Estimates from a network trained on simulations for known or invented materials (not simulated directly).

ML-r2SCAN0 run on KTlLa4O4Te3 (C2/m) finished: static permittivity = 18.8
ML-r²SCAN run on BaSi4O9 (I212121) finished: static permittivity = 8.0
ML-r2SCAN+U and HSE06 run on CuNiV4O12 (P-1) finished: static permittivity = 10.6
ML-r²SCAN run on C3H8NNaO6S (P21/c) finished: static permittivity = 4.59
ML-PBEsol+U run on CsNaSeF6 (P-1) finished: static permittivity = 6.7
ML-r²SCAN run on AuCaSc2O4 (P-6m2) finished: static permittivity = 16.1
ML-r2SCAN+U and HSE06 run on FeVO4 (Cmmm) finished: static permittivity = 130
ML-r2SCAN and r2SCAN+rVV10 run on MgAg2Hg3N2O10 (P-1) finished: static permittivity = 9.8
ML-r2SCAN+U+rVV10 run on La3NdMo2O12 (P63mc) finished: static permittivity = 17.6
ML-r2SCAN and r2SCAN+rVV10 run on Ga2Hg2GeSe7 (P-1) finished: static permittivity = 13.6
ML-r2SCAN+U and HSE06 run on NiPbRh2O6 (R3) finished: static permittivity = 15.8
ML-r²SCAN run on KAsO2NH (R-3) finished: static permittivity = 5.53
ML-r2SCAN and r2SCAN+rVV10 run on Sr3Li3GaAg3As15 (P-1) finished: static permittivity = 17.6
ML-r2SCAN+U, with HSE06's ε∞ run on Fe3TeV4O16 (P2/m) finished: static permittivity = 17.8
ML-r2SCAN+U and HSE06 run on BaMnB2O5 (P21/c) finished: static permittivity = 8.7
ML-r²SCAN run on CsCO (I4/mmm) finished: static permittivity = 7.2
ML-r²SCAN run on YbYH2O4 (P21/m) finished: static permittivity = 14.5
ML-r2SCAN and HSE06 run on Ca2TiGeRhO10 (P1) finished: static permittivity = 19.6
ML-r²SCAN run on LaNbO3(O2) (P21/c) finished: static permittivity = 18.5
ML-r2SCAN+U and HSE06 run on MnCl2·2H2O (C2/m) finished: static permittivity = 7.0
ML-r²SCAN run on Ba2La2Rh2SO7 (Pna21) finished: static permittivity = 21.5
ML-r2SCAN+rVV10 run on ZnSeO3 (Pnma) finished: static permittivity = 15.5
ML-r2SCAN+U, with HSE06's ε∞ run on FeO(OH) (P-1) finished: static permittivity = 12.5
ML-r2SCANh run on Y12Bi4O27 (Cm) finished: static permittivity = 16.4
ML-r2SCAN+U and HSE06 run on YTaO4 (P21/c) finished: static permittivity = 47.9
ML-r2SCAN and HSE06 run on Sr3NiPtO6 (C2/c) finished: static permittivity = 12.1
ML-r²SCAN run on Li2AgF4 (P21/c) finished: static permittivity = 7.3
ML-HSE run on Ga2S3 (R-3c) finished: static permittivity = 23.2
ML-r²SCAN run on Al2In2SnO8 (C2/m) finished: static permittivity = 9.4
ML-r2SCAN+U, with HSE06's ε∞ run on Na4CoO4 (P-1) finished: static permittivity = 7.2
ML-r²SCAN run on LuBiMoO6 (Cm) finished: static permittivity = 20.2
ML-r2SCANh run on AgAlTe2 (I-42d) finished: static permittivity = 9.0